Rough figures, taken from calculations and perturbed at random

ferroelectric orthorhombic HfO2, Si atom occupying a Hf site beside a Si atom occupying a Hf site by approximate HSE06 (remark: the host may rearrange around Si_Hf–Si_Hf(+2)) -> energy of the +2/+1 transition above the valence band top 0.43 eV
β-Ga2O3 in C2/m, N replacing an O atom beside substitutional C on the O sublattice by approximate HSE06 -> transition level above valence band (+3/+1) 2.13 eV